| compound | space group | theory | result |
|---|---|---|---|
| Sr6CBi2 | P4/mmm | ML-r²SCAN | predicted VBM–CBM gap 0.0 eV |
| AlScLa4Na2S10 | C2, #5 | ML-r²SCAN | average LTC at 300 K excluding isotope scattering, from r2SCAN Boltzmann transport calculations 1.2 W m⁻¹ K⁻¹ |